Estimates, from a fitted model

Each compound, then its ML-estimated linear thermal expansion coefficient [10⁻⁶/K]
Rb2NaInP2 = 23.9
TaFe1.92Mn0.08 = 8.6
NdN2 = 11.9
Ni0.1Co0.9 = 11.8
Yb2Te4O11 = 11.9
LaZrAlO5 = 8.0
NiPd2Sn = 14.0
Co2O = 12.2
CuPbO3 = 9.4
Re0.01Pt0.99 = 8.9
SmGaGe = 14.0
monoclinic Ni0.02Mg1.98P2H12O13 [P21/c, #14] = 20.4
KB(WS4)2 = 20.0
PbS2 = 15.9
MgZnSiO4 = 6.0
Ge2Al2PbO8 = 3.3
Ba0.95Cu0.05O = 15.9
Ga3P2 = 9.0
KNa3SrAlH9 = 25.1
KCrSiGeO6 = 9.0
PO3 = 21.6
Ba2GdNbS6 = 12.5
Nd2Fe4Si2Ge2O17 = 6.7
Ag5RbS2Se4Tl2 = 26.7